Surrogate-model predictions

formula  space group  system  theory  remark  result
anatase titanium(IV) oxide  -  Zr substitutional on Ti next to a Sb substitutional on Ti  ML-HSE06  -  binding energy (positive if they attract) (Sb_Ti(+1) + Zr_Ti(0) → Sb_Ti–Zr_Ti(+1)) -0.04 eV
gallium mononitride  -  native Ga interstitial next to an Y substitutional on Ga  estimated HSE06  -  binding energy (positive if they attract) (Y_Ga(0) + Ga_i(+3) → Y_Ga–Ga_i(+3)) 1 eV
β-trisilicon tetranitride  No. 176  Mn substitutional on Si next to a Ca substitutional on Si  estimated HSE06  shallow levels aren't counted  transition level above valence band (-1/-2) 2.56 eV
aluminium nitride  -  Cr hopping between interstitial positions, charge state +2  ML-estimated r2SCAN  -  migration barrier 2.43 eV